Estimates, from a fitted model

# ML-estimated formation enthalpy [eV/atom]; ML-estimated volume per atom [Å³/atom]; ML-estimated thermal conductivity [W/mK]; ML-estimated Debye temperature [kelvin]
Mn<sub>3</sub>S<sub>5</sub> (C2/m, No. 12), -0.78 18.81 2.60 339
V<sub>0.94</sub>W<sub>0.06</sub>, -0.03 13.89 24.2 379
HfAl<sub>1.3</sub>Zn<sub>1.7</sub>, -0.44 16.56 42.5 383
CdHCl, -0.62 19.46 1.36 175
Li<sub>24</sub>Ce<sub>3</sub>ZnO<sub>19</sub>, -2.36 9.88 4.21 621
AuS<sub>2</sub>, -0.02 21.0 7.0 194
CuRe<sub>3</sub>O<sub>11</sub>, -1.46 15.50 2.14 223
Na<sub>3</sub>Al<sub>2</sub>FeH<sub>12</sub>, -0.22 9.75 2.65 526
ZrAl0.4Cu1.6, -0.32 15.78 11.8 332
Ir3N4, 0.23 10.28 34.0 438
K3WN3, -0.54 20.1 2.25 252
CaOsF<sub>6</sub>, -2.67 15.39 1.61 225
Fe<sub>7</sub>S, -0.11 12.16 13.7 405
zirconium pyroarsenate, -2.16 14.89 5.6 432
Cr<sub>2</sub>Rh<sub>3</sub>I<sub>15</sub>, -0.42 33.8 0.82 133
RbBrCl2 (Pnma), -1.22 32.1 0.54 133